Properties predicted by machine learning for known or invented materials (not simulated directly).

VPd5Cu4 (Pmma) by ML-r2SCAN -> ε_2^inter(0.75 eV) 66
YCoPd4 (P-6m2) by ML-r2SCAN -> ε_2^inter(0.75 eV) 52